Estimates for ideal, clean interfaces

| compound | method | remark | result |
|---|---|---|---|
| Gd2BiO2(103) on a La2BiO2(103) substrate | ML-r2SCAN+rVV10 | - | work per unit area to separate the interface into two free surfaces 1.7 J/m2 |
| YB2(10-11) on a CdUO4(010) substrate | ML-r2SCAN+rVV10 | this method failed a lab check: work of separation | work per unit area to separate the interface into two free surfaces 2.3 J/m2 |
| V8N(100) on a MgO(100) substrate | ML-r2SCAN+rVV10 | this method failed a lab check: work of separation | work per unit area to separate the interface into two free surfaces 1.6 J/m2 |
| Ir2Si(100) on a NbAs2(20-1) substrate | ML-r2SCAN+rVV10 | - | work per unit area to separate the interface into two free surfaces 3.1 J/m2 |
| RbErO2(10-14) on a Sn2S3(101) substrate | ML-r2SCAN+rVV10 | - | work per unit area to separate the interface into two free surfaces 0.4 J/m2 |
| Pnnm PtO2(010) on Fm-3m MnS(100) | ML-r2SCAN+rVV10 | - | work per unit area to separate the interface into two free surfaces 1.6 J/m2 |
| CuAu(101) on a TiB2(10-12) substrate | ML-r2SCAN+rVV10 | - | work per unit area to separate the interface into two free surfaces 3.1 J/m2 |
| MgPd(110) on a SrTl(100) substrate | ML-r2SCAN+rVV10 | - | work per unit area to separate the interface into two free surfaces 1.7 J/m2 |
| Fe(100) on a rhombohedral Al2O3(11-23) substrate | ML-r2SCAN+rVV10 | this method failed a lab check: work of separation | work per unit area to separate the interface into two free surfaces 1.6 J/m2 |
| Nb(110) on a Cr(100) substrate | ML-r2SCAN+rVV10 | - | work per unit area to separate the interface into two free surfaces 3.3 J/m2 |
| Ba(110) in contact with ZrO2(210) (polar orthorhombic hafnia structure) | ML-r2SCAN+rVV10 | this method failed a lab check: a work of adhesion's change between two substrates | reversible work per unit area to separate the interface into two free surfaces 1.3 J/m2 |
| CeO2(111) on an Ag2ZnSiS4(010) substrate | ML-r2SCAN+rVV10 | - | work per unit area to separate the interface into two free surfaces 0.8 J/m2 |
| Ca2PI(0001) on a KErTe2(0001) substrate | ML-r2SCAN+rVV10 | - | work per unit area to separate the interface into two free surfaces 0.2 J/m2 |
| PdTe(10-11) on a Sr3SiO(100) substrate | ML-r2SCAN+rVV10 | this method failed a lab check: work of separation | work per unit area to separate the interface into two free surfaces 1.5 J/m2 |
| RuO2(100) on a CoSb3(110) substrate | ML-r2SCAN+rVV10 | this method failed a lab check: work of separation | work per unit area to separate the interface into two free surfaces 1.9 J/m2 |
| Pnma SrRuO3(100) on Fm-3m AgCl(100) | ML-r2SCAN+rVV10 | this method failed a lab check: work of separation | work per unit area to separate the interface into two free surfaces 0.8 J/m2 |
| TaN(11-20) (P-62m) on a BaNb4O6(001) substrate | ML-r2SCAN+rVV10 | - | work per unit area to separate the interface into two free surfaces 2 J/m2 |
| AlTi4N3(0001) on a Cu2GeTe3(010) substrate | ML-r2SCAN+rVV10 | - | work per unit area to separate the interface into two free surfaces 2.7 J/m2 |
| Pt6Si5(001) on an AgAlTe2(101) substrate | ML-r2SCAN+rVV10 | this method failed a lab check: work of separation | work per unit area to separate the interface into two free surfaces 1.3 J/m2 |
| cubic GeTe(100) on an OsAl2(001) substrate | ML-r2SCAN+rVV10 | - | work per unit area to separate the interface into two free surfaces 1.4 J/m2 |
| P63/mmc Co(10-10) on Ibam SiSe2(110) | ML-r2SCAN+rVV10 | this method failed a lab check: work of separation | work per unit area to separate the interface into two free surfaces 0.8 J/m2 |
| Ga(111) on a Rb2P3(111) substrate | ML-r2SCAN+rVV10 | this method failed a lab check: work of separation | work per unit area to separate the interface into two free surfaces 0.8 J/m2 |
| InGaAs2(100) [zincblende (110)] on a NaCl(100) substrate | ML-r2SCAN+rVV10 | - | work per unit area to separate the interface into two free surfaces 0.3 J/m2 |
| Pm(0001) on an YZn(110) substrate | ML-r2SCAN+rVV10 | - | work per unit area to separate the interface into two free surfaces 2.1 J/m2 |
| HfW2(111) on an InGaSb2(001) [zincblende (100)] substrate | ML-r2SCAN+rVV10 | this method failed a lab check: work of separation | work per unit area to separate the interface into two free surfaces 3.5 J/m2 |
| α-W(100) on a GaSb(100) substrate | ML-r2SCAN+rVV10 | this method failed a lab check: work of separation | work per unit area to separate the interface into two free surfaces 3.4 J/m2 |
| TmOI(001) on a Cs2PbCl6(100) substrate | ML-r2SCAN+rVV10 | - | work per unit area to separate the interface into two free surfaces 0.1 J/m2 |
| HgF2(111) on a CaMoO4(101) substrate | ML-r2SCAN+rVV10 | - | work per unit area to separate the interface into two free surfaces 0.9 J/m2 |
| V3Si(100) on an Au(110) substrate | ML-r2SCAN+rVV10 | - | work per unit area to separate the interface into two free surfaces 3.5 J/m2 |
| TiTc(110) on a Cu(110) substrate | ML-r2SCAN+rVV10 | - | work per unit area to separate the interface into two free surfaces 3.9 J/m2 |
| Ag(110) on a NaHF2(01-12) substrate | ML-r2SCAN+rVV10 | this method failed a lab check: work of separation | work per unit area to separate the interface into two free surfaces 0.3 J/m2 |
| Rh(111) in contact with Ni2Si(100) (Co2Si type) | ML-r2SCAN+rVV10 | this method has passed no lab check, and failed one on pairs that react | reversible work per unit area to separate the interface into two free surfaces 4.3 J/m2 |